crystal	symmetry	case	functional	remark	result
CsZr3Te2	P4/nmm, No. 129	-	ML-r2SCAN meta-GGA	-	energy of formation -0.85 eV/atom
Fe2Al5	C2/c	(010) surface	ML-r2SCAN meta-GGA	-	surface energy 1.60 J/m2
Sn11GeBi4Se26	Cm, No. 8	-	ML-rev-vdW-DF2	-	energy of formation -0.33 eV/atom
Hf3SiO	Cmcm	(011) surface	ML-r2SCAN meta-GGA	-	surface energy 1.93 J/m2
CuCoSiS4	Imma	S vacancy, in the growth that favours it most	ML-r²SCAN with HSE06 band edges	further charges may be stable	formation energy with Fermi level in mid gap 1.93 eV
Rb2SrTeO(0001)	R-3m, No. 166	-	ML-r²SCAN+U+rVV10	-	ionization energy 2.02 eV
Na4Li7Cu3SiTe9	C2221, No. 20	Te–Li exchange defect, charge: 0	ML-r2SCAN meta-GGA	-	energy to exchange two nearby atoms 3.03 eV
CsTlSiS3	C2/m	Tl migration by the vacancy mechanism, charge: 2, path: the easiest	ML-HSE06 on a learned potential's paths	-	migration barrier 0.51 eV
HgZn2S3	Cmc21	S on Zn's site	ML-HSE06 hybrid DFT	further charges may be stable	transition level above valence band (+1/0) 0.75 eV
TaBeB	P63/mmc	(0001) surface	ML-r2SCAN meta-GGA	-	work function 4.40 eV
HgGa4P4Se	R3m, No. 160	indium atom occupying a gallium lattice site, in the growth regime where the defect forms most readily	ML-r²SCAN with HSE06 band edges	further charges may be stable	formation energy with Fermi level in mid gap 0.15 eV
InGa3Fe2Bi6O18	P1	-	ML-r²SCAN+U	-	hole mass 3.7 m_e
TiSn2GeO6	R3m, No. 160	-	ML-r2SCAN meta-GGA	-	static permittivity 46.7
AgPdP(10-12)	P63/mmc, No. 194	-	ML-DFT (PBEsol)	-	surface energy 0.71 J/m2
SrZrxTi1−xO3 (x = 0.75)/PbTiO3 on SrHf0.5Ti0.5O3(001)	-	-	an ML model of a dielectric-dependent hybrid+SOC	this method failed a lab check	electron barrier from the first layer into the second -0.99 eV
AlNH2	P3m1	-	ML-HSE06 hybrid DFT	-	estimated band gap 5.27 eV
Zn12Ag2Rh13W3(110)	Imm2, No. 44	-	ML-RPBE	-	adsorption energy of N by RPBE 0.00 eV
Rb2FeCl4(100)	I4/mmm, No. 139	from the bulk band edges	ML-HSE06 hybrid DFT	-	ionization energy 5.51 eV
bilayer VRuTe4	-	-	ML-r²SCAN+rVV10	this method failed a lab check	work of separation 0.383 J/m²
CuPd(110)–ReO3(110) interface	-	-	ML-r²SCAN+rVV10	this method failed a lab check	work of separation 0.78 J/m²
SrCuS2(S2)	P-1, No. 2	(001) face, from the bulk band edges	ML-r2SCAN meta-GGA	-	ionization energy 4.97 eV
Immm RbO(001) on P3121 BeF2(10-11)	-	-	ML-r²SCAN+rVV10 with HSE06 band edges	-	valence offset (film less substrate) 7.04 eV
NaIn3F10	P63/mcm, No. 193	-	ML-HSE06 hybrid DFT	-	estimated band gap 6.27 eV
Re contact on GaP(110)	-	-	ML-r2SCAN meta-GGA	-	interface energy 1.33 J/m²